Surrogate-model predictions

Task: estimate the estimated r²SCAN+rVV10 result for the LuMg(100) (Pm3̄m)/Sb₂Te₃(0001) (R3̄m) interface (remark: this method failed a lab check: work of separation).
Answer: work of separation 2.67 J/m²

Task: estimate the estimated r²SCAN+rVV10 result for the VTc(110) (Pm3̄m)/V₂C(110) (Pbcn) interface.
Answer: work of separation 5.06 J/m²

Q: What does estimated r²SCAN+rVV10 give for the CdS(101̄0) (P6₃mc)/Sr₂PdO₃(001) (Immm) interface?
A: The work of separation is 0.73 J/m².

Task: estimate the estimated r²SCAN+rVV10 result for the V₃Ge(110) (Pm3̄n)/Zr₂InN(101̄0) (P6₃/mmc) interface.
Answer: work of separation 2.92 J/m²

Q: What does estimated r²SCAN+rVV10 give for the Na(110) (Im3̄m)/BaBiO₃(010) (C2/m) interface (remark: this method failed a lab check: work of separation)?
A: The work of separation is 1.6 J/m².

Task: estimate the estimated r²SCAN+rVV10 result for the W₂C(010) (Pbcn)/LiPb(112̄0) (R3̄m) interface.
Answer: work of separation 2.52 J/m²

Task: estimate the estimated r²SCAN+rVV10 result for the W(110) (Pm3̄n)/PrMg(111) (Pm3̄m) interface.
Answer: work of separation 3.38 J/m²

Q: What does estimated r²SCAN+rVV10 give for the MoGe₂(001) (Pnma)/Li₃Sb(110) (Fm3̄m) interface (remark: this method failed a lab check: work of separation)?
A: The work of separation is 1.87 J/m².

Q: What does estimated r²SCAN+rVV10 give for the Ru(0001) (P6₃/mmc)/HfS₂(0001) (P3̄m1) interface (remark: this method failed a lab check: work of separation)?
A: The work of separation is 1.51 J/m².

Q: What does estimated r²SCAN+rVV10 give for Pm-3m Ti3AlC(100) on Fm-3m YP(100)?
A: The work of separation is 3.13 J/m².

Task: estimate the estimated r²SCAN+rVV10 result for Mo(110)/Ta₃N₅(011) (pseudobrookite structure) (remark: this method failed its lab check).
Answer: work of separation 2.46 J/m²

Q: What does estimated r²SCAN+rVV10 give for P-3m1 La2O2S(01-11) on P4/nmm AgLaOS(001)?
A: The work of separation is 1.07 J/m².

Task: estimate the estimated r²SCAN+rVV10 result for the W(110) (Im3̄m)/LaBr₃(101̄0) (P6₃/m) interface (remark: this method failed a lab check: work of separation).
Answer: work of separation 0.56 J/m²

Task: estimate the estimated r²SCAN+rVV10 result for the PdTe₂(0001) (P3̄m1)/WS₂(0001) (P6₃/mmc) interface (remark: this method failed a lab check: work of separation).
Answer: work of separation 0.28 J/m²

Q: What does estimated r²SCAN+rVV10 give for the BaZnO₂(101̄0) (P3₁21)/MgF₂(110) (P4₂/mnm) interface?
A: The work of separation is 1.41 J/m².

Task: estimate the estimated r²SCAN+rVV10 result for Pm-3m HoHg(100) on Fm-3m HfN(100).
Answer: work of separation 2.41 J/m²

Task: estimate the estimated r²SCAN+rVV10 result for RuAl(110) on Hf-ended SrHfO3(010) (orthorhombic perovskite structure) (remark: this method failed a lab check: a work of adhesion's change between two substrates).
Answer: work of separation 1.56 J/m²

Q: What does estimated r²SCAN+rVV10 give for the La(0001) (P6₃/mmc)/SrO(100) (Fm3̄m) interface (remark: this method failed a lab check: work of separation)?
A: The work of separation is 0.9 J/m².

Q: What does estimated r²SCAN+rVV10 give for the Pt₂Si(112) (I4/mmm)/Cd(0001) (P6₃/mmc) interface?
A: The work of separation is 2.02 J/m².

Task: estimate the estimated r²SCAN+rVV10 result for the Ni₃S₂(213̄1) (R32)/CaAg(111) (Cmcm) interface.
Answer: work of separation 1.81 J/m²

Task: estimate the estimated r²SCAN+rVV10 result for P42/nmc ZrO2(100) on C2/m SrBi2O4(100).
Answer: work of separation 0.88 J/m²

Task: estimate the estimated r²SCAN+rVV10 result for Bi(0001) on ScB2(10−11) (aluminium diboride structure) (remark: this method has passed no lab check, and failed one on pairs that react).
Answer: work of separation 1.21 J/m²

Task: estimate the estimated r²SCAN+rVV10 result for the TiS₃(001) (P2₁/m)/VFeSb(110) (F4̄3m) interface.
Answer: work of separation 2.09 J/m²

Q: What does estimated r²SCAN+rVV10 give for the CoGa₃(100) (P4₂/mnm)/Ti₂C(100) (Fd3̄m) interface?
A: The work of separation is 3.18 J/m².